These calculated values have been blurred a little, so none is exact

| Crystal | Space group | Case | Functional | Remark | Result |
|---|---|---|---|---|---|
| Si | - | substitutional tellurium atom paired with a substitutional tellurium atom (Te_Si–Te_Si) | approximate HSE06 | - | double donor level (2+/+) above Ev 0.51 eV |
| alpha-quartz SiO2 | P3221 | Hf on Si's site next to a vacancy of Si | approximate HSE06 | Hf_Si–v_Si(-4) can rearrange into a lower defect; Hf_Si–v_Si(-4) has rearranged away from the named sites; Hf_Si–v_Si(-4) may not be converged; Hf_Si–v_Si can rearrange into a lower defect; v_Si(-4) may not be converged | pair binding energy (Hf_Si^{0} + V_Si^{4-} → (Hf_Si–V_Si)^{4-}, energy released on pairing) 1.14 eV |
| monoclinic HfO2 | - | oxygen-site nitrogen paired with hafnium-site strontium (N_O–Sr_Hf) | approximate HSE06 | - | transition level (-/3-) above Ev 2.69 eV |
| monoclinic ZrO2 | P21/c | oxygen-site fluorine paired with zirconium-site hafnium (F_O–Hf_Zr) | approximate HSE06 | - | pair binding energy (F_O^{+} + Hf_Zr^{0} → (F_O–Hf_Zr)^{+}, energy released on pairing) 0.4 eV |
| BN | F-43m | C on N's site next to Mg on B's site | approximate HSE06 | - | pair binding energy (C_N^{-} + Mg_B^{-} → (C_N–Mg_B)^{2-}, energy released on pairing) -1.98 eV |
| argutite (GeO2) | - | germanium-site aluminum paired with germanium-site aluminum (Al_Ge–Al_Ge) | approximate HSE06 | - | pair binding energy (Al_Ge^{-} + Al_Ge^{-} → (Al_Ge–Al_Ge)^{2-}, energy released on pairing) -0.53 eV |
| bixbyite Sc2O3 | Ia-3 | vacancy-mediated nitrogen diffusion on the oxygen sublattice, charge state -1 | approximate r2SCAN | - | barrier to long-range migration in three dimensions 2.71 eV |
| sapphire (Al2O3) | - | aluminum-site carbon paired with aluminum-site germanium (C_Al–Ge_Al) | approximate HSE06 | - | pair binding energy (C_Al^{+} + Ge_Al^{+} → (C_Al–Ge_Al)^{2+}, energy released on pairing) 1 eV |
| HfZrO4 | Pc | C on O's site next to La on Hf's site, an ordered alloy | approximate HSE06 | - | transition level (+/-) below Ec 2.13 eV |
| Y3Al5O12 | Ia-3d | He migration by the interstitial mechanism, garnet, charge 0 | approximate r2SCAN | - | migration energy barrier along the [1 -1 1] direction 1.31 eV |
| Ge | - | interstitial bromine (Br_i) diffusion, charge state +1 | approximate HSE06 | - | barrier to long-range migration in three dimensions 1.64 eV |
| GaN | P63mc | Sn migration by the interstitial mechanism, wurtzite, charge +4 | approximate HSE06 | In r2SCAN a form with the displaced host atom further from the guest, or the host further rearranged, lies up to 0.5 eV below the lowest compact form | (0 0 1) in-plane migration barrier 2.22 eV |
| SiC | P63mc | Al migration by the vacancy mechanism, 4H, on Si's site, paired with a vacancy of Si, charge -1, unpaired electrons: 2 | approximate r2SCAN | - | (0 0 1) in-plane migration barrier 4.41 eV |
| ZnTe | F-43m | Ag migration by the interstitial mechanism, zinc-blende, charge +1 | approximate HSE06 | - | barrier to long-range migration in three dimensions 0.46 eV |
| orthorhombic Si2N2O | Cmc21 | interstitial carbon (C_i) diffusion, charge state 0 | approximate r2SCAN | At the highest saddle the closed shell isn't the lowest electronic state | barrier to long-range migration in three dimensions 3.68 eV |
| β-Ga2O3 | C2/m | oxygen-site chlorine paired with oxygen-site fluorine (Cl_O–F_O) | approximate HSE06 | - | pair binding energy (neutral defects, energy released on pairing) -0.3 eV |